# ML estimates for materials that may not exist (not simulated directly)

With ML-r2SCAN shifted to the HSE06 gap, we obtain for tetragonal TlGaO2 in P-42m, no. 111 a refractive index at 589 nm of 2.36.

With ML-r2SCAN+rVV10 shifted to the HSE06 gap, we obtain for F10H14N2O8P2Y2 in P21/c a refractive index at 589 nm of 1.48.

Calculations on orthorhombic Be4PoTe3 in Pmn2_1, no. 31 with ML-r2SCAN+rVV10 shifted to the HSE06 gap yield a refractive index at 589 nm of 2.89.

Calculations on triclinic N11H10O2 in P-1, no. 2 with ML-r2SCAN+rVV10 shifted to the HSE06 gap yield a refractive index at 589 nm of 1.75.